Gd2Pt2Pb (RT): ML-estimated volume per atom = 22.2 Å³
Bear in mind that K2TiSeO6 has an ML-estimated thermal conductivity k of 4.27 W/(m K).